Estimates, from a fitted model

Update: BaMn₂O₈P₂ ML-estimated volume per atom is 12.70 Å³ per atom.

This thesis concerns CaH₁₂C₄N₂F₄Br₄, which has an ML-estimated volume per atom V₀ of 12.71 Å³ per atom.

Under ambient conditions, Mg₂O₁₂Rb₂Se₃ has an ML-estimated volume per atom of 14.87 Å³.